Estimated by a model fitted to DFT

1. zinc-blende GaAs, O_As–Ba_Ga: estimated HSE06 association energy (> 0 is attractive) for (Ba_Ga-O_As) (q = +1) formed from Ba_Ga (q = 0) + O_As (q = +1) 1.55 eV
2. In₂O₃ (Ia-3), interstitial carbon (Cᵢ) diffusion, bixbyite, 2- charge state: ML-r2SCAN migration barrier 1.92 eV
3. monoclinic Ga₂O₃, Ti_Ga–B_Ga: estimated HSE06 association energy (> 0 is attractive) for neutral defects 0.14 eV
4. monoclinic ZrO₂ (P2₁/c), Hᵢ–Sn_Zr: estimated HSE06 association energy (> 0 is attractive) for neutral defects 1.03 eV